Estimates, from a fitted model

# ML-estimated static dielectric constant; ML-estimated average atomic volume [Å³]; ML-estimated Debye temperature Θ_D [kelvin]; ML-estimated band gap [electronvolts]; ML-estimated bulk modulus B [GPa]
BaTa2Cr0.16Bi1.84O9: 190 13.82 350 3.38 112
Lu<sub>2</sub>V<sub>2</sub>WO<sub>11</sub>: 14 12.44 371 2.96 134
GeBi<sub>2</sub>O<sub>4</sub>: 42 15.67 258 2.76 67
YTiTaSe<sub>6</sub>: 39 23.5 210 0.30 41.6
GaMgS<sub>4</sub>Y: 11 22.3 327 3.14 63
As<sub>2</sub>BeGe: 12 19.59 410 1.44 78
CoBr<sub>3</sub>: 5.8 26.4 147 1.76 14.9
KNdNb<sub>2</sub>O<sub>7</sub>: 52 14.35 407 3.60 89